Estimates for ideal, clean interfaces

formula & functional & remark & W$_{sep}$ [J m⁻²] \\
\hline
CoSi (100)/CoAsS (100) junction & ML-estimated r2SCAN+rVV10 & this method failed a lab check: work of separation & 1.7 \\
Ir (111)/CaTi$_2$O$_4$ (021) junction & ML-estimated r2SCAN+rVV10 & - & 3.9 \\
ErAs (100)/SnO (001) junction & ML-estimated r2SCAN+rVV10 & this method failed a lab check: work of separation & 0.5 \\
Ta$_2$GaC (0001)/CaMg$_2$Bi$_2$ (10$\bar{1}$1) junction & ML-estimated r2SCAN+rVV10 & this method failed a lab check: work of separation & 1.8 \\
LaOF (101)/PbClF (001) junction & ML-estimated r2SCAN+rVV10 & - & 0.4 \\
Fm-3m Al(100) on R3m NiS(10-11) & ML-estimated r2SCAN+rVV10 & - & 2 \\
Ho (10$\bar{1}$1)/Ni$_5$Ge$_3$ (110) junction & ML-estimated r2SCAN+rVV10 & - & 3.6 \\
Co$_2$B (211)/GaS (0001) junction & ML-estimated r2SCAN+rVV10 & this method failed a lab check: work of separation & 0.5 \\
P-3m1 Ni2In3(0001) on Fm-3m Pb(111) & ML-estimated r2SCAN+rVV10 & - & 1.4 \\
CoPt (001)/NiAs (10$\bar{1}$1) junction & ML-estimated r2SCAN+rVV10 & - & 4.3 \\
Pd (001) bonded to B-terminated TiB$_2$ (0001) & ML-estimated r2SCAN+rVV10 & this method has passed no lab check, and failed one on pairs that react & 4.6 \\
LuPd (110)/ZrTe (11$\bar{2}$0) junction & ML-estimated r2SCAN+rVV10 & - & 1.8 \\
Cr (100)/CuAl$_2$ (101) junction & ML-estimated r2SCAN+rVV10 & - & 3 \\
P63/mmc Cr2AlC(10-10) on P63/mmc V2GaC(10-10) & ML-estimated r2SCAN+rVV10 & - & 4.9 \\
InAs (110)/hexagonal BN (0001) junction & ML-estimated r2SCAN+rVV10 & - & 0.3 \\
P6_3/mmc Hf3Al3C5 (0001)/R-3m RbLaS2 (0001) & ML-estimated r2SCAN+rVV10 & this method failed a lab check: work of separation & 0.3 \\
P63/mmc CuS(0001) on Fm-3m NaI(100) & ML-estimated r2SCAN+rVV10 & this method failed a lab check: work of separation & 0.4 \\
I4/mmm Pt2Si(100) on I-42d CuInSe2(110) & ML-estimated r2SCAN+rVV10 & this method failed a lab check: work of separation & 1.4 \\
Li (111)/Si (111) junction & ML-estimated r2SCAN+rVV10 & this method failed a lab check: work of separation & 2.4 \\
LaCuO$_3$ (10$\bar{1}$4)/LaGaO$_3$ (100) junction & ML-estimated r2SCAN+rVV10 & this method failed a lab check: work of separation & 2.7 \\
I4/mmm SrGa4(101) on Pm-3m ZrRu(100) & ML-estimated r2SCAN+rVV10 & - & 3.7 \\
P4mm BaTiO3(100) on Ama2 Sr2SnS4(010) & ML-estimated r2SCAN+rVV10 & - & 0.9 \\
Ta$_5$Ge$_3$ (110)/V$_2$GaC (0001) junction & ML-estimated r2SCAN+rVV10 & - & 5.2 \\
PdGa (110)/Ir$_3$Ge$_7$ (110) junction & ML-estimated r2SCAN+rVV10 & - & 2.5 \\